Estimated by a model fitted to DFT

According to ML-estimated HSE06, interstitial Si next to interstitial Fe in diamond cubic Si (remark: shallow levels aren't counted) has a ε(0/-1) referenced to the valence band edge of 1.1 eV. According to ML-HSE06, the Na-on-Zn substitution directly beside an extra F atom between lattice sites in wurtzite ZnO (P63mc) (remark: shallow levels aren't counted) has a transition level above valence band (0/-1) of 0.68 eV. At the estimated HSE06 level, a Ta_Ga substitution next to interstitial C in beta-Ga2O3 (C2/m) (remark: shallow levels aren't counted) shows a transition level above valence band (+1/0) of 3.64 eV. According to ML-estimated HSE06, the Si_O substitutional defect and Y occupying one Si site side by side in quartz (SiO2) (P3221) (remark: shallow levels aren't counted) has a transition level above valence band (0/-1) of 4.7 eV. At the ML-predicted HSE06 level, a P_Si substitution next to sulfur replacing an oxygen atom in zircon (ZrSiO4) (remark: shallow levels aren't counted) shows a -1/-3 level relative to the VBM of 6.18 eV. At the ML-HSE06 level, substitutional Se on the O sublattice beside Al substituting for Hf in monoclinic HfO2 (remark: shallow levels aren't counted) shows a transition level for +1/-1 relative to the VBM of 2.26 eV. According to ML-estimated HSE06, the nearest-neighbour pair of a vacancy on the F sublattice and a single K atom replacing Ca in CaF2 (Fm-3m) (remark: shallow levels aren't counted) has a transition level above valence band (+1/0) of 0.83 eV. According to surrogate HSE06, Be on In's site next to Mo on In's site in bixbyite In2O3 (remark: shallow levels aren't counted) has a transition level above valence band (+2/+1) of 2.06 eV. At the ML-estimated HSE06 level, Mo substituting for Ga with the B-on-Ga substitution as its nearest neighbour in wurtzite GaN (P63mc) (remark: shallow levels aren't counted) shows a ε(+2/+1) referenced to the valence band edge of 1.56 eV. According to ML-estimated HSE06, the Sb_Si-O_i complex in 4H-SiC (remark: shallow levels aren't counted) has a E(+1/-1) − E_VBM of 1.99 eV. At the surrogate HSE06 level, substitutional N on the O sublattice paired with a Zn atom occupying a Zr site in monoclinic ZrO2 (remark: shallow levels aren't counted) shows a transition level above valence band (0/-3) of 2.56 eV. At the surrogate HSE06 level, Si on Hf's site next to interstitial vanadium (V, which isn't a vacancy) in HfSiO4 (I41/amd) (remark: shallow levels aren't counted) shows a (+1/+2) defect level above the top of the valence band of 3.17 eV. According to ML-predicted HSE06, a complex of Cu on the B site and Na on the B site in h-BN (P63/mmc) (remark: shallow levels aren't counted) has a location of ε(+1/0) above the valence band edge of 0.45 eV. According to surrogate HSE06, a complex of Ge replacing an Al atom and a Te atom occupying an O site in θ-Al2O3 (remark: shallow levels aren't counted) has a transition level above valence band (+2/+1) of 0.94 eV. According to estimated HSE06, B on Ga's site next to Na on Ga's site in zinc-blende GaAs (remark: shallow levels aren't counted) has a -1/-2 level, VBM-referenced of 0.42 eV. According to ML-estimated HSE06, substitutional N on the O site next to Ag at a site normally held by Sn in α-SnO (remark: shallow levels aren't counted) has a transition level above valence band (+1/0) of 0.1 eV.